Neural-network predictions for possibly hypothetical materials

## ZnGaV2O8 (space group P-1)
ML-r2SCAN+U results
remark: without LO-TO splitting
maximum zone-center phonon frequency (no LO-TO splitting): 965 cm⁻¹

## orthorhombic Zn6AsPBr4Cl2 (space group Pmma)
ML-HSEsol results
remark: without LO-TO splitting
maximum zone-center phonon frequency (no LO-TO splitting): 408 cm⁻¹

## cubic NiGe2S4 (space group Fd-3m)
ML-r2SCAN results
remark: without LO-TO splitting
maximum zone-center phonon frequency (no LO-TO splitting): 364 cm⁻¹

## orthorhombic AgAlOI (space group Pca2_1)
ML-r2SCAN results
remark: without LO-TO splitting
maximum zone-center phonon frequency (no LO-TO splitting): 764 cm⁻¹